Surrogate-model predictions

{"formula": "monoclinic HfO2", "case": "Nb_Hf-Ta_Hf complex", "xc": "estimated HSE06", "binding energy in the neutral charge state [eV]": 0.37}